1. amorphous Hf48La26Al19Sr7 oxynitride with 20% N: ML-r2SCAN+rVV10 (remark: a learned potential made the glass) Young's modulus 113 GPa